compound & space group & theory & G-modulus [GPa] \\
\hline
Y7Co7Ge23C & #65 & ML-r²SCAN & 64 \\
Sr3ScInSb4 & C2 & ML-r²SCAN & 20 \\
BaSc5ZnGaIr4Rh & #99 & ML-r²SCAN & 45 \\
Tl2MgSiS4 & #121 & ML-r²SCAN & 14 \\
InCrO4F & #12 & ML-r²SCAN & 21 \\
RaCu2BiSe & #129 & ML-r2SCAN+rVV10 & 26 \\
Chevrel-phase SnMo6Se8 & - & ML-GGA-PBEsol & 24 \\
CaYAl3O7 & #4 & ML-r2SCAN+rVV10 & 58 \\